Neural-network predictions for possibly hypothetical materials (not first-principles results).

Q: What does ML-r2SCAN give for amorphous Si:H (48 at.% Si and 52 at.% H, density 1.948 g/cm³) (remark: a learned potential made the glass)?
A: The ε(0) is 9.

Task: estimate the ML-r2SCAN result for a (021)-oriented surface of TiOsSi (Pbam, orthorhombic).
Answer: WF 4.2 eV

Task: estimate the ML-r2SCAN result for a (111)-oriented surface of Sc$_{2}$Si$_{2}$O$_{7}$ (scandium disilicate) (Fd$\bar{3}$m, cubic).
Answer: energy of hydrogen adsorption with the regularized-restored SCAN (r²SCAN) functional 0.2 eV

Q: What does ML-r2SCAN give for a (10$\bar{1}$0)-oriented surface of LaIn$_{3}$Pt$_{2}$ (P6/mmm, hexagonal)?
A: The WF is 3.6 eV.

Q: What does ML-r²SCAN+rVV10 give for GeSe (germanium monoselenide) (P2$_{1}$/c, monoclinic) (temperature: 300)?
A: The isotopically pure average lattice thermal conductivity at 300 K (r2SCAN, BTE) is 4 W m⁻¹ K⁻¹.

Task: estimate the ML-r2SCAN result for a neutral O vacancy in ZrV2O (Cmmm) (O-rich).
Answer: energy of formation 6.2 eV

Q: What does ML-HSE06 give for amorphous Sb59Al41 oxide (remark: a learned potential made the glass)?
A: The estimated band gap (tail states included) is 3.8 eV.

Task: estimate the ML-r2SCAN result for IrHfSr2O6 (C2/m).
Answer: E$_{f}$ -2.7 eV/atom

Task: estimate the ML-r2SCAN result for RbGaH$_{3}$BP$_{2}$O$_{10}$ (C2/c, monoclinic).
Answer: estimated bandgap 5.9 eV

Task: estimate the ML-r²SCAN with HSE06 band edges result for substitutional B on the Si site in zinc silicate-II (remark: further charges may be stable).
Answer: trap level E$_{t}$ − E$_{v}$ (1-/0) 2.1 eV

Task: estimate the ML-r²SCAN+rVV10 result for amorphous Sn–P–Ga–O (17.5 at.% Sn, 11.8 at.% P, 2.5 at.% Ga and 68.2 at.% O) (remark: a learned potential made the glass).
Answer: formation energy E$_{f}$ -2.0 eV/atom

Q: What does ML-r2SCAN give for a (001)-oriented surface of ordered Sc$_{2}$Se$_{1.5}$S$_{1.5}$ (P2$_{1}$/m, monoclinic)?
A: The surface formation energy is 0.5 J/m^2.

Task: estimate the ML-r2SCAN result for the Zr$_{3}$Mg–a-HfSiO$_{4}$ interface (remark: a learned potential made the glass).
Answer: unrelaxed W$_{sep}$ 1.9 J/m^2

Task: estimate the ML-r²SCAN+rVV10 with HSE06 band edges result for P-3m1 MgI2(0001) on P42/mnm TiO2(100).
Answer: valence-band edge of MgI$_{2}$ above that of TiO$_{2}$ 1.7 eV

Q: What does ML-HSE06 give for K$_{3}$Cu$_{6}$O$_{10}$Br (Ibam, orthorhombic)?
A: The clamped-ion dielectric permittivity ε(∞) is 4.0.

Q: What does ML-r²SCAN+rVV10 give for the VSe$_{2}$Br$_{2}$ homobilayer (remark: this method failed a lab check)?
A: The separation work is 0.23 J/m^2.